Crystal; Method; Remark; Estimated optical band gap Eg from the Tauc plot [eV]
a-Ge30Sb46Te24 (at.%); ML-r2SCAN with HSE06's shift; "a learned potential made the glass; this method failed a lab check"; 0.27
a-Si0.59Te0.41O0.43N1.05; ML-r2SCAN with HSE06's shift; "a learned potential made the glass; this method failed a lab check"; 2.74
a-Al0.47Hf0.33Si0.2O1.24N0.35; ML-r2SCAN with HSE06's shift; "a learned potential made the glass; this method failed a lab check"; 4.56
amorphous Ti92Fe8 oxide; ML-r2SCAN with HSE06's shift; "a learned potential made the glass; this method failed a lab check"; 3.94